amorphous Al56Si44 oxynitride with 54% N; ML-r2SCAN+rVV10 (remark: a learned potential made the glass); E_form -2.03 eV per atom
amorphous cobalt-chromium-boron (53 at.% Co, 28 at.% Cr and 19 at.% B); ML-r²SCAN (remark: a learned potential made the glass); E_form 0.13 eV per atom
amorphous iron-tungsten-cobalt-boron (79 at.% Fe, 6 at.% W, 3 at.% Co and 12 at.% B); ML-r²SCAN (remark: a learned potential made the glass); E_form 0.13 eV per atom
amorphous germanium-tellurium-selenium (7 at.% Ge, 12 at.% Te and 81 at.% Se); ML-r2SCAN+rVV10 (remark: a learned potential made the glass); E_form 0.04 eV per atom
amorphous Mg-Zr-O (cation ratio Mg:Zr = 52:48); ML-r2SCAN+rVV10 (remark: a learned potential made the glass); E_form -3.34 eV per atom
amorphous nickel-tungsten-silicon (55 at.% Ni, 18 at.% W and 27 at.% Si); ML-r²SCAN (remark: a learned potential made the glass); E_form -0.21 eV per atom
amorphous Ta-Ba-La-Al-O (cation ratio Ta:Ba:La:Al = 36:34:22:8); ML-r2SCAN+rVV10 (remark: a learned potential made the glass); E_form -3.35 eV per atom
amorphous Ga16Zr40Te44; ML-r2SCAN+rVV10 (remark: a learned potential made the glass); E_form -0.57 eV per atom
amorphous Zn/Ge-doped TeO2 (10 cation % Zn and 7 cation % Ge); ML-r2SCAN+rVV10 (remark: a learned potential made the glass); E_form -1.17 eV per atom
amorphous germanium-tellurium-selenium (47 at.% Ge, 25 at.% Te and 28 at.% Se); ML-r2SCAN+rVV10 (remark: a learned potential made the glass); E_form -0.03 eV per atom
amorphous Ca-Si-Bi-O (cation ratio Ca:Si:Bi = 41:36:23); ML-r2SCAN+rVV10 (remark: a learned potential made the glass); E_form -2.80 eV per atom
amorphous Hf75N25 at 2.971 g/cm³; ML-r2SCAN+rVV10 (remark: a learned potential made the glass); E_form -0.54 eV per atom
amorphous Al-Si-Ca-O (cation ratio Al:Si:Ca = 69:19:12); ML-r2SCAN+rVV10 (remark: a learned potential made the glass); E_form -3.20 eV per atom
amorphous Ni29B55Fe16; ML-r²SCAN (remark: a learned potential made the glass); E_form -0.03 eV per atom
amorphous cobalt-tantalum-boron (73 at.% Co, 18 at.% Ta and 9 at.% B); ML-r²SCAN (remark: a learned potential made the glass); E_form 0.03 eV per atom
amorphous Nb-La-O (cation ratio Nb:La = 59:41); ML-r2SCAN+rVV10 (remark: a learned potential made the glass); E_form -3.27 eV per atom